Estimates for ideal, clean interfaces

compound & method & remark & ideal work of separation [J m⁻²] \\
\hline
hexagonal Sc2O2S (0001)/zinc-blende ZnTe (110) & ML-predicted r²SCAN+rVV10 & - & 0.22 \\
tetragonal WSi2 (101)/tetragonal MoO2 (100) & ML-predicted r²SCAN+rVV10 & - & 1.56 \\
cubic Ir (111)/A15 Nb3Te (100) & ML-predicted r²SCAN+rVV10 & - & 4.78 \\
Pmc21 ScAlN2(010) [wurtzite (10-10)] on P213 OsSi(100) & ML-predicted r²SCAN+rVV10 & - & 2.59 \\
rhombohedral Bi (01-15)/orthorhombic Mo2C (010) & ML-predicted r²SCAN+rVV10 & - & 2.25 \\
L12 VRh3 (100)/tetragonal TaP (103) & ML-predicted r²SCAN+rVV10 & - & 4.32 \\
P-6m2 WN(0001) on Pnma IrSi(101) & ML-predicted r²SCAN+rVV10 & - & 5.09 \\
tetragonal TiSb2 (112)/hexagonal MoN (11-20) & ML-predicted r²SCAN+rVV10 & - & 2.52 \\
hexagonal Zr (10-10)/orthorhombic Nb2C (201) & ML-predicted r²SCAN+rVV10 & - & 4.72 \\
A15 Nb3Au (111)/hexagonal Si3N4 (0001) & ML-predicted r²SCAN+rVV10 & this method failed a lab check: work of separation & 3.94 \\
tetragonal MoSi2 (101)/cubic NiAl (110) & ML-predicted r²SCAN+rVV10 & - & 3.53 \\
cubic YSb (100)/hexagonal NbAu2 (11-20) & ML-predicted r²SCAN+rVV10 & - & 2.09 \\